Surrogate-model predictions for known or invented materials

At the ML-r²SCAN level, a (112̄0)-oriented PdSmAs surface [P6₃mc] shows a surface energy γ of 1.20 J m-2.
At the ML-r²SCAN level, a dilute Sb solute in Al [Im-3m] shows a solution energy relative to the elemental solute of 1.37 eV.
At the ML-r²SCAN level, a (201̄)-oriented Au₈Ba₃ surface [C2/m] shows a surface energy γ of 0.59 J m-2.
At the ML-r²SCAN+rVV10 with HSE06 band edges level, N on S's site in SiSeS [C2/m] (remark: further charges may be stable) shows a (1+/0) donor level above the valence band of 0.38 eV.
At the ML-r²SCAN level, a V/H-terminated diamond(001) Schottky contact shows a specific interfacial energy of 2.86 J m-2.
At the ML-HSE06+D3 level, Sc₂TeS₂ [R3̄m] shows an estimated band gap E_g of 1.44 eV.
According to ML-HSE, a B(Ge) center in Ge (germanium) [P6₃/mmc] (remark: further charges may be stable) has a (0/1−) acceptor level above the valence band of 0.02 eV.
At the ML-HSE level, the (110) surface of LaAlO₃ (lanthanum aluminium oxide) [Pm3̄m] (from the bulk band edges) shows an ionization energy of 7.35 eV.
According to ML-HSE06 with spin–orbit coupling, an In₀.₃₇₅Al₀.₆₂₅As₀.₅₆₂₅Sb₀.₄₃₇₅/In₀.₆₂₅Al₀.₁₂₅Ga₀.₂₅As₀.₀₆₂₅P₀.₉₃₇₅ heterostructure (substrate: Al₀.₁₂₅Ga₀.₈₇₅Sb(001)) (remark: this method failed a lab check) has a conduction-band edge of In₀.₆₂₅Al₀.₁₂₅Ga₀.₂₅As₀.₀₆₂₅P₀.₉₃₇₅ above that of In₀.₃₇₅Al₀.₆₂₅As₀.₅₆₂₅Sb₀.₄₃₇₅ of -0.42 eV.
According to ML-r²SCAN+rVV10, glassy B₃₁C₄₁N₂₈ (3.014 g/cm3) (remark: a learned potential made the glass) has a formation energy E_f of -0.10 eV atom⁻¹.
At the ML-r²SCAN+U level, MgMnScO4 [P31m] shows a m_h* of 4.4 m₀.
According to ML-r²SCAN, Nb₄ScN₅ [I4/m] has a shear modulus of 166 GPa.
According to ML-r²SCAN, quasi-harmonic to first order, WTc3C2 [P-6m2] has a direction-averaged linear expansion coefficient α_L(300 K) computed with the r2SCAN functional of 4.9 ×10⁻⁶ K⁻¹.
At the ML-r²SCAN+rVV10 with HSE06 band edges level, Sb(0001)/bixbyite-structured Sc₂O₃(110) shows an electron Schottky barrier of 3.18 eV.
At the ML-HSE level, a V(Zn) center in ZnNa₃PS₅ [F4̄3m] (remark: further charges may be stable) shows a (0/1−) acceptor level above the valence band of 1.06 eV.
According to ML-r²SCAN+rVV10 with HSE06 band edges, tetragonal TmOI(001) with a rhombohedral KLaS₂(0001) overlayer (remark: 4f levels left out) has a valence-band edge of KLaS₂ above that of TmOI of 2.99 eV.
At the ML-r²SCAN+rVV10 level, glassy Sn₁₉Sb₃₈Se₄₃ (remark: a learned potential made the glass) shows an E of 25.7 GPa.
According to ML-r²SCAN+rVV10, the FeSiTe₃ bilayer (remark: this method failed a lab check) has an ideal work of separation of 0.293 J m-2.
According to ML-r²SCAN+rVV10, P-3m1 MgI2(0001) on Fddd TiSi2(111) (remark: this method failed a lab check) has a work of separation W_sep of 0.26 J m-2.
At the ML-r²SCAN level, a (010)-oriented Gd₂NaTe₃ surface [Immm] shows a work function of 3.04 eV.
According to ML-r²SCAN+rVV10, a (0001)-oriented PoMgTeO₆ surface [P3̄1c] has an ionization energy of 6.03 eV.
According to an ML model of a dielectric-dependent hybrid with spin–orbit coupling, a β-Al₀.₇₅In₀.₅Ga₀.₇₅O₃/β-In₀.₂₅Al₀.₇₅GaO₃ heterostructure (substrate: β-Al₀.₇₅Ga₁.₂₅O₃(010)) (remark: this method failed a lab check) has a valence-band edge of β-Al₀.₇₅In₀.₅Ga₀.₇₅O₃ above that of β-Al₀.₇₅In₀.₂₅GaO₃ of 0.06 eV.
At the ML-r²SCAN level, CsSO₃F (cesium fluorosulfonate) [P2₁/c] shows an electron band mass of 0.54 m₀.
According to ML-r²SCAN, RbScS2 [R-3m] has a static relative permittivity of 13.0.